Machine-learning estimates, not calculations

When Mn migration by the vacancy mechanism in CoSi2 [Fm-3m] (fluorite-type, on Si's site, paired with a vacancy of Si) is calculated with surrogate r²SCAN, the migration barrier is 1.89 eV.

When Pd diffusing interstitially in bixbyite scandium oxide (net charge +4) is calculated with ML-estimated r²SCAN, the migration barrier is 2.18 eV.

We ran ML-predicted r²SCAN on Ca diffusing interstitially in rhombohedral yttrium oxyfluoride (doubly positive) and found that its migration barrier is 1.82 eV.

When As diffusing interstitially in orthorhombic yttrium fluoride (net charge +5) is calculated with ML-r²SCAN, the migration barrier is 2.13 eV.